Estimates, from a fitted model

Columns: ML-estimated band gap [eV]; ML-estimated optical dielectric constant
In1.92Ga0.08O3: 3.38, 4.03
MgAg2GeS4: 2.73, 5.3
La3InCuSe7: 1.82, 6.9
Ga1.95Na0.02S2.98: 3.02, 5.4
GeSbSe3: 1.10, 13.2
KAg5Te3: 0.60, 10.0
Ag2CuGaS3: 1.70, 6.9
RbLi3Se2O6: 4.98, 2.79